Learned estimates of DFT results for materials that may not exist

Calculations on SiO2/HfO2 (amorphous, oxide dipole layer with Mo/Ce = 75/25) with ML-DFT-r2SCAN (remark: a learned potential made the glass; this method failed a lab check; the HfO2 is largely crystalline) yield a threshold voltage shift of -0.395 V.

With ML-DFT-r2SCAN, we obtain for amorphous SiO2/HfO2 with an oxide layer of 50% Ba and 50% Sc (remark: a learned potential made the glass; this method failed a lab check; the HfO2 is largely crystalline) a threshold voltage shift of -0.869 V.

Calculations on SiO2/HfO2 (amorphous, oxide dipole layer with Lu/Y = 75/25) with ML-DFT-r2SCAN (remark: a learned potential made the glass; this method failed a lab check; the HfO2 is largely crystalline) yield a threshold voltage shift of -0.270 V.

With ML-DFT-r2SCAN, we obtain for amorphous SiO2/HfO2 with an oxide layer of 50% Al and 50% B (remark: a learned potential made the glass; this method failed a lab check; the HfO2 is largely crystalline) a threshold voltage shift of 0.027 V.

Calculations on SiO2/HfO2 (amorphous, oxide dipole layer with Pr/P = 75/25) with ML-DFT-r2SCAN (remark: a learned potential made the glass; this method failed a lab check; the HfO2 is largely crystalline) yield a threshold voltage shift of -0.520 V.

With ML-DFT-r2SCAN, we obtain for SiO2/HfO2 (amorphous, oxide dipole layer with Th/Ti = 50/50) (remark: a learned potential made the glass; this method failed a lab check; the HfO2 is largely crystalline) a threshold voltage shift of -0.218 V.

With ML-DFT-r2SCAN, we obtain for amorphous SiO2/HfO2 with an oxide layer of 50% Ag and 50% Ti (remark: a learned potential made the glass; this method failed a lab check; the HfO2 is largely crystalline) a threshold voltage shift of -0.639 V.

Calculations on SiO2/HfO2 (amorphous, oxide dipole layer with Sn/V = 75/25) with ML-DFT-r2SCAN (remark: a learned potential made the glass; this method failed a lab check; the HfO2 is largely crystalline) yield a threshold voltage shift of -0.080 V.

With ML-DFT-r2SCAN, we obtain for SiO2/HfO2 (amorphous, oxide dipole layer with La/Li = 50/50) (remark: a learned potential made the glass; this method failed a lab check; the HfO2 is largely crystalline) a threshold voltage shift of -0.793 V.

Calculations on SiO2/HfO2 (amorphous, oxide dipole layer with Ca/Ti = 75/25) with ML-DFT-r2SCAN (remark: a learned potential made the glass; this method failed a lab check; the HfO2 is largely crystalline) yield a threshold voltage shift of -0.660 V.

With ML-DFT-r2SCAN, we obtain for an amorphous SiO2/HfO2 stack with an oxide layer whose cations are 50% barium and 50% lutetium at a combined areal density of 10.9×10¹⁴ cm⁻² (remark: a learned potential made the glass; this method failed a lab check; the HfO2 is largely crystalline) a threshold voltage shift of -0.869 V.

Calculations on amorphous SiO2/HfO2 with an oxide layer of Pd with ML-DFT-r2SCAN (remark: a learned potential made the glass; this method failed a lab check; the HfO2 is largely crystalline) yield a threshold voltage shift of -0.401 V.

Calculations on amorphous SiO2/HfO2 with an oxide layer of 75% Sn and 25% Ba with ML-DFT-r2SCAN (remark: a learned potential made the glass; this method failed a lab check; the HfO2 is largely crystalline) yield a threshold voltage shift of -0.442 V.

Calculations on SiO2/HfO2 (amorphous, oxide dipole layer with Sm/Ta = 50/50) with ML-DFT-r2SCAN (remark: a learned potential made the glass; this method failed a lab check; the HfO2 is largely crystalline) yield a threshold voltage shift of -0.246 V.

With ML-DFT-r2SCAN, we obtain for SiO2/HfO2 (amorphous, oxide dipole layer with Ca/Ta = 75/25) (remark: a learned potential made the glass; this method failed a lab check; the HfO2 is largely crystalline) a threshold voltage shift of -0.703 V.

Calculations on SiO2/HfO2 (amorphous, oxide dipole layer with Lu/V = 50/50) with ML-DFT-r2SCAN (remark: a learned potential made the glass; this method failed a lab check; the HfO2 is largely crystalline) yield a threshold voltage shift of -0.120 V.